Surrogate-model predictions

We ran surrogate r2SCAN+rVV10 on Pna2_1 BiInO3 (110) with a P4/nmm AgLaOS (001) overlayer and found that its work of interfacial separation is 0.82 J/m².
We ran surrogate r2SCAN+rVV10 on P4_32_12 ZnP2 (001) with a Pm-3n Mo3Ge (100) overlayer (remark: this method failed a lab check: work of separation) and found that its work of interfacial separation is 2.71 J/m².
We ran surrogate r2SCAN+rVV10 on Pnma SrCO3(101) on F-43m BeS(110) and found that its work of interfacial separation is 0.65 J/m².
We ran surrogate r2SCAN+rVV10 on C2/c ZnSiO3 (100) with a Fm-3m Ir (111) overlayer (remark: this method failed a lab check: work of separation) and found that its work of interfacial separation is 1.37 J/m².
When C2/m CoGe(110) on Fm-3m Pt(100) is calculated with surrogate r2SCAN+rVV10, the work of interfacial separation is 4.07 J/m².
When I-42m Cu2ZnSiTe4 (103) with a P4/mcc NbTe4 (110) overlayer is calculated with surrogate r2SCAN+rVV10 (remark: this method failed a lab check: work of separation), the work of interfacial separation is 0.38 J/m².
We ran surrogate r2SCAN+rVV10 on P4/nmm BiOF (001) with a Pnma IrGe (011) overlayer (remark: this method failed a lab check: work of separation) and found that its work of interfacial separation is 0.73 J/m².
We ran surrogate r2SCAN+rVV10 on P4_2/mnm MnF2 (110) with a P4/mcc TaTe4 (100) overlayer (remark: this method failed a lab check: work of separation) and found that its work of interfacial separation is 0.37 J/m².
When Fm-3m Cu (110) with a Fd-3m Bi2Ir2O7 (111) overlayer is calculated with surrogate r2SCAN+rVV10, the work of interfacial separation is 1.99 J/m².
We ran surrogate r2SCAN+rVV10 on rock salt-structured ZrC (001) covered by Ir (001) (remark: this method has passed no lab check, and failed one on pairs that react) and found that its work of separation (WoS) is 3.85 J/m².
We ran surrogate r2SCAN+rVV10 on Fm-3m CoO (100) with an I-42d AgAlTe2 (110) overlayer and found that its work of interfacial separation is 0.71 J/m².
When P-3m1 Sc2C (01-11) with a P6_3/mmc La (0001) overlayer is calculated with surrogate r2SCAN+rVV10, the work of interfacial separation is 1.82 J/m².
We ran surrogate r2SCAN+rVV10 on Fm-3m Al(100) on Fm-3m LaS(100) and found that its work of interfacial separation is 1.29 J/m².
When Pnnm Bi2O2S (110) with a Fm-3m Ag (110) overlayer is calculated with surrogate r2SCAN+rVV10 (remark: this method failed a lab check: work of separation), the work of interfacial separation is 0.84 J/m².
When WC-terminated ζ-Fe2N-structured W2C (110) covered by Na (110) is calculated with surrogate r2SCAN+rVV10 (remark: this method has passed no lab check, and failed one on pairs that react), the work of separation (WoS) is 1.52 J/m².
When Pm-3m VIr3(100) on Cmce CoGe2(201) is calculated with surrogate r2SCAN+rVV10, the work of interfacial separation is 4.64 J/m².
When P6_3/mmc Ti (10-11) with a Fm-3m Ca (110) overlayer is calculated with surrogate r2SCAN+rVV10, the work of interfacial separation is 1.75 J/m².
When P63/mmc Mg(0001) on Fm-3m HoS(100) is calculated with surrogate r2SCAN+rVV10, the work of interfacial separation is 0.92 J/m².
We ran surrogate r2SCAN+rVV10 on Pnnm PtGe2 (010) with a P4_2/mnm MoO2 (101) overlayer and found that its work of interfacial separation is 1.6 J/m².
We ran surrogate r2SCAN+rVV10 on Pbca HfO2 (010) with a Fd-3m YIr2 (110) overlayer (remark: this method failed a lab check: work of separation) and found that its work of interfacial separation is 1.87 J/m².
We ran surrogate r2SCAN+rVV10 on P6_3/mmc Ta2GaC (0001) with a P6_3/mmc Zr (0001) overlayer and found that its work of interfacial separation is 5.09 J/m².
When Pm-3m TlCl (110) with a Pnma Sb2S3 (100) overlayer is calculated with surrogate r2SCAN+rVV10, the work of interfacial separation is 0.33 J/m².
When Cmcm YGe3 (010) with an I4/mmm In (110) overlayer is calculated with surrogate r2SCAN+rVV10, the work of interfacial separation is 1.59 J/m².
When TiAl-terminated antiperovskite-structured Ti3AlC (001) covered by Pt (001) is calculated with surrogate r2SCAN+rVV10 (remark: this method has passed no lab check, and failed one on pairs that react), the work of separation (WoS) is 5.28 J/m².
We ran surrogate r2SCAN+rVV10 on B-terminated rhenium diboride-structured ReB2 (0001) covered by TiN (001) (remark: this method has passed no lab check, and failed one on pairs that react) and found that its work of separation (WoS) is 1.91 J/m².
We ran surrogate r2SCAN+rVV10 on Fm-3m HgPo(100) on Pm-3m VRh3(111) and found that its work of interfacial separation is 2.52 J/m².
When CoAl(110) on MgF2(101) (rutile structure) is calculated with surrogate r2SCAN+rVV10 (remark: this method failed a lab check: a work of adhesion's change between two substrates), the work of separation (WoS) is 0.6 J/m².
We ran surrogate r2SCAN+rVV10 on Fm-3m SrS (100) with a Pm-3m HoTl (100) overlayer (remark: this method failed a lab check: work of separation) and found that its work of interfacial separation is 1.07 J/m².
When P6/mmm TiB2 (0001) with a P6/mmm HfB2 (0001) overlayer is calculated with surrogate r2SCAN+rVV10, the work of interfacial separation is 9.5 J/m².
When P42/mnm IrO2(100) on P4/mmm MnPd(110) is calculated with surrogate r2SCAN+rVV10, the work of interfacial separation is 3.33 J/m².
When Fm-3m Fe3Al (100) with a Fm-3m LaSe (100) overlayer is calculated with surrogate r2SCAN+rVV10, the work of interfacial separation is 1.84 J/m².
We ran surrogate r2SCAN+rVV10 on Pm-3m ScPd3(100) on I4/mmm MoSi2(001) and found that its work of interfacial separation is 3.98 J/m².